A fitted model's guesses (not calculations)

| Formula | Functional | Interfacial dipole [eV] |
|---|---|---|
| Pm(0001) (P6_3/mmc) on top of Cu2HgSiS4(010) (Pmn2_1) | ML-r2SCAN+rVV10 | -1.62 |
| Sr3SiO(100) (Pnma) on top of MgMoN2(0001) (P6_3/mmc) | ML-r2SCAN+rVV10 | -1.12 |
| Fm-3m NaCl(100) on P21/c SrBiO3(010) | ML-r2SCAN+rVV10 | -0.12 |
| WP2(111) (Cmc2_1) on top of YOF(0001) (R-3m) | ML-r2SCAN+rVV10 | 0.50 |
| F-43m GaP(110) on P63mc BeO(10-10) | ML-r2SCAN+rVV10 | 0.50 |
| GeTe(110) (Fm-3m) on top of ZnGa2O4(110) (Fd-3m) | ML-r2SCAN+rVV10 | -0.11 |
| Cu(111) (Fm-3m) on top of ThOS(001) (P4/nmm), coincidence cell 2 | ML-r2SCAN+rVV10 | 0.21 |
| P4/mmm Ca3BN3(110) on C2/c Y2SiO5(11-1) | ML-r2SCAN+rVV10 | -0.35 |
| Fm-3m SrF2(110) on Fmmm Rb2P3(111) | ML-r2SCAN+rVV10 | 0.02 |
| Sb2S3(100) (Pnma) on top of SnS2(0001) (P-3m1) | ML-r2SCAN+rVV10 | -0.08 |
| K3P(10-10) (P6_3/mmc) on top of AgScO2(0001) (R-3m) | ML-r2SCAN+rVV10 | -0.75 |
| Fd-3m MgIn2S4(100) on F-43m AlSb(110) | ML-r2SCAN+rVV10 | 0.44 |